Estimated by a model fitted to DFT

zircon-type HfSiO4, pair made of a beryllium dopant on a hafnium site and a nitrogen dopant on an oxygen site
functional: ML-estimated HSE
binding energy (positive if they attract) (Be_Hf(-2) + N_O(+1) → Be_Hf–N_O(-1)): 2.02 eV